According to ML-r2SCAN meta-GGA, GaCo₂Ca (space group R3̄m, rhombohedral) has a reflection dip wavelength λ_dip of 526 nm.

At the ML-HSE06 hybrid DFT level, Nd₂VO₈As (space group C2/c, monoclinic) (remark: 4f levels left out) shows a predicted SOC-corrected band gap of 4.90 eV.

According to ML-r2SCAN meta-GGA, MoLi₂RbO₄ (space group I4̄m2, tetragonal) has a splitting between the top valence band and the next same-spin band of 2.132 eV.

At the ML-r2SCAN meta-GGA level, ReAuN₂ (space group P6₃/mmc, hexagonal) shows a Poisson's ratio ν of 0.314.

According to ML-r2SCAN meta-GGA, Sn₂TaTi₃ (space group P3̄m1, trigonal) has a DOS at the Fermi level (SOC included) of 0.598 per eV per atom.

According to ML-r2SCAN meta-GGA, Ag₂YF₆ (space group Immm, orthorhombic) has an E_coh per atom of 4.31 eV atom⁻¹.

According to ML-r²SCAN+rVV10, Fdd2 Ba3P4(100) on R-3m GaGeTe(0001) has an interfacial dipole of -0.40 eV.

At the ML-r2SCAN meta-GGA level, Ba₂Pd₆GeAu (space group C2/m, monoclinic) shows a density of states at the Fermi level of 0.331 per eV per atom.

At the ML-r2SCAN meta-GGA level, Ir₅Sn₅Al₁₀Sr₂ (space group C2, monoclinic) shows a colour parameter L* of 74.6.

At the ML-r2SCAN meta-GGA level, IrCo₄Li (space group P3̄m1, trigonal) shows a highest spin moment in any atom-centred sphere of 2.01 Bohr magnetons.

According to ML-r²SCAN+rVV10, AuSr₂P₂ (space group C2/m, monoclinic) has a real part ε1 of the complex permittivity for 633 nm light of 12.7.

At the ML-r2SCAN meta-GGA level, SrSc2F8 (space group C2/m) (at 300 K) shows a frequency ω at which the normalized cumulative κL reaches 90% of 295 1/cm.